Output of a DFT surrogate for real and hypothetical materials (not simulated directly):

1. CsTlZnCdP<sub>2</sub>O<sub>8</sub> in No. 13: ML-r2SCAN+U (remark: without LO-TO splitting) top zone-centre optical mode 1140 1/cm
2. Cs<sub>2</sub>La<sub>6</sub>Ge<sub>5</sub>Se<sub>7</sub> in No. 1: ML-r2SCAN (remark: without LO-TO splitting) top zone-centre optical mode 239 1/cm
3. Cs3VCd3Si2Ag4S13 in R-3: ML-r2SCAN (remark: without LO-TO splitting) top zone-centre optical mode 540 1/cm
4. La2MgZnAs2O2 in P63mc: ML-r2SCAN+rVV10 (remark: without LO-TO splitting) top zone-centre optical mode 502 1/cm
5. AcZr<sub>3</sub>Cu<sub>7</sub>Si<sub>3</sub>Se<sub>14</sub> in No. 31: ML-r2SCAN (remark: without LO-TO splitting) top zone-centre optical mode 428 1/cm
6. NiGaBiO<sub>4</sub> in No. 91: ML-r2SCAN+U (remark: without LO-TO splitting) top zone-centre optical mode 654 1/cm
7. AuGaSiF<sub>6</sub> in No. 160: ML-r2SCAN (remark: without LO-TO splitting) top zone-centre optical mode 828 1/cm
8. FrNb<sub>3</sub>O<sub>6</sub>(SeO<sub>3</sub>)<sub>2</sub> in No. 155: ML-r2SCANh (remark: without LO-TO splitting) top zone-centre optical mode 959 1/cm
9. AlNb<sub>3</sub>O<sub>9</sub> in No. 15: ML-r2SCAN (remark: without LO-TO splitting) top zone-centre optical mode 1003 1/cm
10. ScIn<sub>2</sub>P<sub>3</sub>Se<sub>6</sub>S<sub>6</sub> in No. 12: ML-r2SCAN+rVV10 (remark: without LO-TO splitting) top zone-centre optical mode 588 1/cm
11. Ag<sub>3</sub>ScCl<sub>6</sub> in No. 148: ML-r2SCAN+rVV10 (remark: without LO-TO splitting) top zone-centre optical mode 322 1/cm
12. Sr<sub>3</sub>CaRu<sub>2</sub>O<sub>9</sub> in No. 164: ML-r2SCAN (remark: without LO-TO splitting) top zone-centre optical mode 809 1/cm